Estimated by a model fitted to DFT

monoclinic ZrO2, Na on Zr's site next to Sr on Zr's site
functional: surrogate HSE06
remark: shallow levels aren't counted
position of the -1/-3 level above the VBM: 1.61 eV

wurtzite AlN, first-neighbour pair formed by a single K interstitial and one Se atom in place of a host N atom
functional: surrogate HSE06
remark: shallow levels aren't counted
transition level above valence band (+2/+1): 4.62 eV

orthorhombic Si2N2O, single S atom replacing N in the first coordination shell of one C atom in an interstitial position
functional: ML-HSE06
remark: shallow levels aren't counted
transition level above valence band (0/-1): 3.22 eV

4H-SiC, In_C substitutional defect in the first coordination shell of substitutional Pd on the C site
functional: ML-HSE06
remark: shallow levels aren't counted
E(+3/+2) − E_VBM: 0.13 eV

α-quartz SiO2, N_O-Te_O complex
functional: ML-predicted HSE06
remark: shallow levels aren't counted
transition level above valence band (0/-1): 4.11 eV

alpha-Al2O3, one Ta atom in place of a host Al atom next to a vacant O site
functional: surrogate HSE06
remark: shallow levels aren't counted
transition level above valence band (-3/-4): 7.91 eV

monoclinic HfO2, As on the O sublattice directly beside N substituting for O
functional: ML-estimated HSE06
remark: shallow levels aren't counted
transition level for +8/+6 relative to the VBM: 0.39 eV

β-Ga2O3, F interstitial adjacent to one S atom in place of a host O atom
functional: estimated HSE06
remark: shallow levels aren't counted
thermodynamic charge transition level (+3/+1) from the valence band: 1.39 eV

β-Si3N4, La on the Si sublattice and the Be-on-Si substitution side by side
functional: surrogate HSE06
remark: shallow levels aren't counted
transition level for +1/0 relative to the VBM: 0.51 eV

B1 MgO, B_Mg-Li_i pair
functional: surrogate HSE06
remark: shallow levels aren't counted
(0/-1) level measured from the valence band maximum: 6.01 eV

hexagonal La2O3, nearest-neighbor pair of Y at a La site and Re at a La site
functional: ML-estimated HSE06
remark: shallow levels aren't counted
thermodynamic charge transition level (+3/+2) from the valence band: 1.81 eV

SiGe, ordered as zinc blende (the real alloy is random), C_Si substitution paired with a sodium atom at an interstitial site
functional: ML-estimated HSE06
remark: shallow levels aren't counted
position of the +1/-1 level above the VBM: 1.05 eV